Estimates, from a fitted model

# ML-estimated C11 [GPa]; ML-estimated bulk modulus [GPa]; ML-estimated melting point [K]
YCo4.8Fe0.2 | 180, 130, 1600
Cd3HfCa3Ge4 | 120, 66, 1400
F | 6.3, 4.0, 78
Li6MnCu5P3Sb | 120, 64, 1200
Mg0.982Ni0.018O2H2 | 160, 42, 1000
Y0.15Ho0.85 (P63/mmc, #194) | 74, 40, 1600
FeGa4Dy2Ge2 | 150, 90, 1300
ReBaO3 | 290, 160, 2100
EuIF | 70, 35, 1200
Ge5Si0.6B2.4 | 170, 100, 1000
LiSb3F10 | 39, 25, 600
BCuNi2 | 280, 200, 1300
Mg3B2Sn3S12 | 68, 40, 1100
ZrGe | 220, 130, 2300
KBaF3 | 77, 40, 1300
La0.04Er0.96VO4 | 250, 140, 2000